# Machine-learning estimates for possibly hypothetical materials (not simulated directly)

[ML-r²SCAN] Ge2HfO [I41/amd], (102) surface: γ_surf = 0.83 J m-2
[ML-r²SCAN] TeSe₂(310) slab [P2₁2₁2₁, orthorhombic]: γ_surf = 0.14 J m-2
[ML-r²SCAN+U+rVV10] Ta₂WO₈(110) slab [Cmm2, orthorhombic]: γ_surf = 1.05 J m-2
[ML-r²SCAN] Ca₂Pd₂Au₁₅(101̄0) slab [R3̄m, rhombohedral]: γ_surf = 0.94 J m-2
[ML-r²SCAN] PrZrNi2Os2 [P2/m], (113) surface: γ_surf = 1.93 J m-2
[ML-r²SCAN] Ta₂Al₂Co₁₈NiMo(011̄1) slab [P3m1, trigonal]: γ_surf = 2.57 J m-2
[ML-r²SCAN+rVV10] Ti₃Cd₄B₄(0001) slab [P3̄m1, trigonal]: γ_surf = 0.81 J m-2
[ML-r²SCAN+rVV10] Y₂SO₆(010) slab [P2/c, monoclinic]: γ_surf = 1.02 J m-2
[ML-r²SCAN] Zn₄TeSe₃(112̄3) slab [R3m, rhombohedral]: γ_surf = 0.49 J m-2
[ML-r²SCAN] Zr₃Pt₄Sb(0001) slab [R3̄m, rhombohedral]: γ_surf = 0.65 J m-2
[ML-r²SCAN] MgIn₆Te₇(101̄1) slab [R3̄, rhombohedral]: γ_surf = 0.26 J m-2
[ML-r²SCAN+rVV10] Fe₃V₂Ge(101̄2) slab [P6₃/mmc, hexagonal]: γ_surf = 2.48 J m-2
[ML-r²SCAN] Ba3Ti3O6(BO3)2 [P31m], (10-11) surface: γ_surf = 0.98 J m-2
[ML-r²SCAN] K2LaC6S2 [P-3m1], (0001) surface: γ_surf = 0.16 J m-2
[ML-r²SCAN] Cd₃FeAlO₆(112̄0) slab [R3m, rhombohedral]: γ_surf = 0.97 J m-2
[ML-r²SCAN] Ta4PtGa2 [Cmmm], (021) surface: γ_surf = 2.47 J m-2
[ML-r²SCAN] CsMn10O4N8 [Cm], (001) surface: γ_surf = 0.32 J m-2
[ML-r²SCAN] Fe₂MnGe₂(010) slab [Cmmm, orthorhombic]: γ_surf = 1.27 J m-2
[ML-r²SCAN] Ni7Rh3 [Pmm2], (015) surface: γ_surf = 2.17 J m-2
[ML-r²SCAN] Ag₂Th₂N₂TeSe(112̄0) slab [R3m, rhombohedral]: γ_surf = 0.82 J m-2
[ML-r²SCAN] Li₈SiS₆(100) slab [Pna2₁, orthorhombic]: γ_surf = 0.43 J m-2
[ML-r²SCAN] TiHf2Cr6 [C222], (201) surface: γ_surf = 2.14 J m-2
[ML-r²SCAN+rVV10] La8As3Se5 [R-3m], (01-18) surface: γ_surf = 0.78 J m-2
[ML-LDA] YVO(001) slab [P4/nmm, tetragonal]: γ_surf = 1.25 J m-2